Learned estimates of DFT results for real and hypothetical materials:

When the Ba_Ir–Ir_Ba double antisite in Ba3Ir (space group Cmmm) (charge: 0) is calculated with ML-r2SCAN, the ΔE for site exchange of a nearby atom pair is 3.28 eV.
When the Ni(001)/SrVO3(110) (cubic perovskite structure) interface is calculated with ML-r2SCAN+rVV10 (remark: this method failed a lab check), the interfacial work of separation is 1.77 J/m^2.
When Sc4NiGa12 (space group Im-3m) is calculated with ML-r2SCAN, the predicted bandgap is 0.00 eV.
When Pd on Al2O3 is calculated with ML-r2SCAN (remark: a learned potential made the glass), the unrelaxed W_sep is 1.03 J/m^2.
We ran ML-HSE06+SOC on In0.125Al0.875As0.375P0.625/Zn0.375Mg0.625Te on GaAs(110) (remark: this method failed a lab check) and found that its hole barrier from In0.125Al0.875As0.375P0.625 into Zn0.375Mg0.625Te is -0.59 eV.
We ran ML-r2SCAN on Hf5Sn3O (space group P63/mcm) and found that its incompressibility is 137 GPa.
When a (01-12) slab of Li3GaC3 (space group P-3m1) is calculated with ML-r2SCAN, the electron work function is 2.80 eV.
We ran ML-HSE06 on a Te-for-O substitution (Te_O) in Y(IO3)3 (space group P63) (remark: further charges may be stable) and found that its E(−1/0) - E_VBM is 3.53 eV.
When ThTaAs3 (space group Pnma) is calculated with ML-r2SCAN, quasi-harmonic to first order, the mean linear thermal expansion coefficient at room temperature from r2SCAN is 10.1 ppm/K.
When Fd-3m Si(111) on P6322 BaAl2O4(0001) is calculated with ML-r2SCAN+rVV10 (remark: this method failed a lab check), the interfacial work of separation is 1.84 J/m^2.
We ran ML-r2SCAN+rVV10 on P61 In2Se3(10-10) with a P63/mmc SrIn2P2(0001) overlayer (remark: this method failed a lab check) and found that its interfacial work of separation is 1.19 J/m^2.
When the Au(001)/Co-terminated CoSi(111) (FeSi structure) interface is calculated with ML-r2SCAN+rVV10 (remark: this method failed a lab check), the interfacial work of separation is 2.66 J/m^2.